One molybdenum and one vanadium atom with their lattice sites swapped in KVMoO6 (Pnma, No. 62) (charge: 0) was studied in ML-r²SCAN, where its energy to exchange two nearby atoms equals 0.58 eV.
Within ML-r²SCAN, one lithium and one rhodium atom with their lattice sites swapped in La2LiRh3Ge4 (P-4m2, No. 115) (charge: 0) is found to have an energy to exchange two nearby atoms of 0.14 eV.
Al and Mn on each other's sites in MnAlF5 (Cmcm) (charge: 0) was studied in ML-r²SCAN+U, where its energy to exchange two nearby atoms equals 1.55 eV.
Within ML-r²SCAN, one thulium and one palladium atom with their lattice sites swapped in LiTmAl4Si2Pd4 (I4/mmm, No. 139) (charge: 0) is found to have an energy to exchange two nearby atoms of 2.96 eV.
Within ML-r²SCAN+rVV10, one calcium and one sulfur atom with their lattice sites swapped in CaZn3S2O2 (P6_3/mmc, No. 194) (charge: 0) is found to have an energy to exchange two nearby atoms of 7.34 eV.
Within ML-r²SCAN, one indium and one antimony atom with their lattice sites swapped in InSbO4 (indium antimonate) (P2/c, No. 13) (charge: 0) is found to have an energy to exchange two nearby atoms of 1.57 eV.
Ni and Pd on each other's sites in PdNi3 (Pm-3m) (charge: 0) was studied in ML-r²SCAN, where its energy to exchange two nearby atoms equals 0.00 eV.
One germanium and one iridium atom with their lattice sites swapped in Y2IrCu3Ge4 (P-4m2, No. 115) (charge: 0) was studied in ML-r²SCAN, where its energy to exchange two nearby atoms equals 0.63 eV.
One magnesium and one scandium atom with their lattice sites swapped in Sc4MgO (C2/c, No. 15) (charge: 0) was studied in ML-r²SCAN, where its energy to exchange two nearby atoms equals 0.36 eV.
One yttrium and one niobium atom with their lattice sites swapped in YNbO4 (yttrium orthoniobate) (P-1, No. 2) (charge: 0) was studied in ML-r²SCAN, where its energy to exchange two nearby atoms equals 2.03 eV.
Ti and V on each other's sites in TiV9 (P4/mmm) (charge: 0) was studied in ML-r²SCAN, where its energy to exchange two nearby atoms equals -0.15 eV.
Within ML-r²SCAN, one magnesium and one silicon atom with their lattice sites swapped in MgSiP2 (magnesium silicon diphosphide) (I-42d, No. 122) (charge: 0) is found to have an energy to exchange two nearby atoms of 2.01 eV.
N and Se on each other's sites in Mg4P6N12Se (I-43m) (charge: 0) was studied in ML-r²SCAN, where its energy to exchange two nearby atoms equals 5.19 eV.
One nitrogen and one oxygen atom with their lattice sites swapped in C10H12Cl2SnN4O2 (P-1, No. 2) (charge: 0) was studied in ML-r²SCAN+rVV10, where its energy to exchange two nearby atoms equals 2.26 eV.
One silver and one rhodium atom with their lattice sites swapped in Ca6Rh2Ag (Immm, No. 71) (charge: 0) was studied in ML-r²SCAN, where its energy to exchange two nearby atoms equals 0.22 eV.
One indium and one molybdenum atom with their lattice sites swapped in InMo3P3 (P6_3/m, No. 176) (charge: 0) was studied in ML-r²SCAN+rVV10, where its energy to exchange two nearby atoms equals 4.02 eV.
Within ML-r²SCAN, Na and C on each other's sites in K2NaSiC3O6 (Fddd) (charge: 0) is found to have an energy to exchange two nearby atoms of 2.92 eV.
Within ML-r²SCAN+U, one cobalt and one tellurium atom with their lattice sites swapped in Sr2CoTeO6 (Cc, No. 9) (charge: 0) is found to have an energy to exchange two nearby atoms of 2.77 eV.
Within ML-r²SCAN, one ruthenium and one antimony atom with their lattice sites swapped in Ba4La2RuSbO12 (C2/m, No. 12) (charge: 0) is found to have an energy to exchange two nearby atoms of 0.05 eV.
One molybdenum and one copper atom with their lattice sites swapped in MoCu2Pt9 (P4/mmm, No. 123) (charge: 0) was studied in ML-r²SCAN, where its energy to exchange two nearby atoms equals 0.40 eV.
Within ML-r²SCAN, Ta and Lu on each other's sites in Lu4Ta12O35Se (Cm) (charge: 0) is found to have an energy to exchange two nearby atoms of 1.45 eV.
Within ML-r²SCAN, one boron and one carbon atom with their lattice sites swapped in BeB10C4 (C2, No. 5) (charge: 0) is found to have an energy to exchange two nearby atoms of 0.02 eV.
Te and Mn on each other's sites in MnTe (P4/mmm) (charge: 0) was studied in ML-r²SCAN, where its energy to exchange two nearby atoms equals 4.10 eV.
One calcium and one silicon atom with their lattice sites swapped in CaSi2O5 (Pbam, No. 55) (charge: 0) was studied in ML-r²SCAN, where its energy to exchange two nearby atoms equals 5.89 eV.